Neural-network predictions for materials that may not exist (not simulated directly)

- SrSnN2 (space group I-42d): ML-HSE06+D3 density 5.93 g/cm³
- NiMo2O7 (space group Pbcn): ML-r²SCAN+U shifted to the HSE06 gap predicted onset above band gap 0.156 eV
- La4Co (space group I41/amd): ML-r2SCAN lead of parallel spins over the best other order -1 meV per magnetic atom
- Sr3Bi4Zn2 (space group C2/m): ML-r2SCAN resistivity times mean free path along worst axis 207 ×10⁻¹⁶ Ω m²